Rough figures, taken from calculations and perturbed at random

Compound  Space group  Case  Functional  Remark  Result
3C-SiC  F-43m  Al-vacancy pair (Al_Si–Va_C)  approximate HSE06  Al_Si(0) may not be converged  pairing energy for Fermi level at the valence band maximum (energy released on pairing) 1.58 eV
monoclinic HfO2  P21/c  S on O's site next to interstitial Li  approximate HSE06  some electrons of S_O–Li_i(0) may be the host's own; a level of S_O–Li_i may be missing  pairing energy for (S_O-Li_i)^× formed from S_O^× + Li_i^× (energy released on pairing) 0.29 eV
HfSiO4  I41/amd  F on O's site next to a vacancy of O  approximate HSE06  -  pairing energy for neutral defects (energy released on pairing) 1.11 eV
alpha-Al2O3  R-3c  C on O's site next to La on Al's site  approximate HSE06  C_O–La_Al(+6) may not be converged; the host may rearrange around C_O–La_Al(+6); C_O(+6) may not be converged  pairing energy for (C_O-La_Al)^•••••• formed from C_O^•••••• + La_Al^× (energy released on pairing) 2.66 eV
monoclinic ZrO2  -  Al-C pair (Al_Zr–C_O)  approximate HSE06  -  pairing energy for neutral defects (energy released on pairing) 3.78 eV
BN  F-43m  Mg on B's site next to a vacancy of N  approximate HSE06  v_N can rearrange into a lower defect  pairing energy for Fermi level at the conduction band minimum (energy released on pairing) 2.35 eV
wurtzite GaN  P63mc  Ge on Ga's site next to Ge on Ga's site  approximate HSE06  -  pairing energy for neutral defects (energy released on pairing) -0.23 eV
monoclinic HfZrO4  Pc  La-N pair (La_Zr–N_O), atomically ordered alloy  approximate HSE06  -  pairing energy for Fermi level at the conduction band minimum (energy released on pairing) -0.05 eV
bixbyite In2O3  Ia-3  Zn on In's site next to a vacancy of In  approximate HSE06  the host may rearrange around Zn_In–v_In(0)  pairing energy for neutral defects (energy released on pairing) 1.51 eV
β-Ga2O3  C2/m  In-Sn pair (In_Ga–Sn_Ga)  approximate HSE06  -  pairing energy for (In_Ga-Sn_Ga)^• formed from In_Ga^× + Sn_Ga^• (energy released on pairing) -0.07 eV
wurtzite ZnO  P63mc  Cu on Zn's site next to Ga on Zn's site  approximate HSE06  -  pairing energy for (Cu_Zn-Ga_Zn)^× formed from Cu_Zn^× + Ga_Zn^• + e⁻ (energy released on pairing) 0.32 eV
cubic Y2O3  Ia-3  Zr-H pair (Zr_Y–H_i)  approximate HSE06  -  pairing energy for (Zr_Y-H_i)^× formed from Zr_Y^• + H_i′ (energy released on pairing) 0.4 eV
Ge  -  As-Sn pair (As_Ge–Sn_Ge)  approximate HSE06  -  pairing energy for (As_Ge-Sn_Ge)^• formed from As_Ge^• + Sn_Ge^× (energy released on pairing) -0.54 eV
GaAs  -  Si-Si pair (Si_As–Si_As)  approximate HSE06  -  pairing energy for Fermi level in the middle of the gap (energy released on pairing) -0.1 eV
α-quartz SiO2  -  C-K pair (C_O–K_i)  approximate HSE06  C_O–K_i(+2) may not be converged  pairing energy for (C_O-K_i)^•• formed from C_O^• + K_i^• (energy released on pairing) 0.22 eV